Per our discussion, Ta₃Al₁.₁Si₀.₇B₁.₁ has an ML-estimated shear modulus μ of 140 GPa.